Estimates, from a fitted model

Columns: ML-estimated direct band gap [electron-volts]; ML-estimated melting point [K]; ML-estimated Debye temperature [K]; ML-estimated high-frequency dielectric constant
ZnMoS4: 2.4 1087 242 6.1
Si0.059Ge0.8982H0.0278Sn0.015: 0.8 886 342 16
K10Cr10Sn9Pd2: 0.39 1046 199 13
Ho15Te2S21: 2.4 1865 264 6.5
Sn0.98In0.02S (Pnma): 1.3 1106 221 14
NbTl3Se4: 2.0 911 118 7.8
Ga1.2Fe0.8O3 (C2/m, monoclinic): 3.2 1801 571 4.4
AlBi2S2BrCl4: 2.5 686 168 5.3
Ba2BrN: 2.0 1394 187 4.9
In5AuS8: 1.9 1278 224 6.8
Ba3Al(BS3)3: 3.6 1216 245 4.3
Cu3AsS3: 1.7 899 214 9
MoAs4Se8: 1.1 771 186 12
Al2SiSe (I-42d, tetragonal): 2.0 1374 381 9
Tm2BiI3O3: 2.9 1381 179 5.7
GdMg6N5: 3.2 1947 622 5.2
Ba3Ag2Sn1.25Ge0.75S8: 2.8 1287 234 5.6
Cs2AgBiI4.29Br1.71: 2.1 795 121 5.4
K2Al2SeS3: 4.3 1157 239 3.7
Al0.9Ga1.1O3: 6.4 2013 716 3.4
CeP5: 0.77 1254 328 13
LiScCl4: 5.4 778 246 3.0
SrLi3AgSb2: 1.4 1241 271 10
Ni2H2W2S9: 1.4 904 225 8